# Properties predicted by machine learning for materials that may not exist

IrNiAu14 (space group P4/mmm) by ML-DFT-r2SCAN -> plasma frequency 5.21 eV
Ba2Pt4ScSn3 (space group P-4m2) by ML-DFT-r2SCAN -> plasma frequency 3.31 eV
SnGe2Bi3 (space group P63/mmc) by ML-DFT-r2SCAN -> plasma frequency 5.70 eV
Ti6NiCr2 (space group P-62m) by ML-DFT-r2SCAN -> plasma frequency 2.29 eV
ScPdAg2 (space group Pmmn) by ML-DFT-r2SCAN -> plasma frequency 4.64 eV
CrN2Se2 (space group C2/m) by ML-r²SCAN+rVV10 -> plasma frequency 1.52 eV
La2Al5 (space group Cmmm) by ML-DFT-r2SCAN -> plasma frequency 3.06 eV
Zr2CrAl3 (space group P63/mmc) by ML-DFT-r2SCAN -> plasma frequency 2.08 eV
Er2LuC2 (space group Fddd) by ML-DFT-r2SCAN -> plasma frequency 1.82 eV
TlInTe (space group P21/c) by ML-r²SCAN+rVV10 -> plasma frequency 1.91 eV
La5Mg4Al (space group P4/mmm) by ML-DFT-r2SCAN -> plasma frequency 2.67 eV
SrPtAs (space group P63/mmc) by ML-DFT-r2SCAN -> plasma frequency 4.90 eV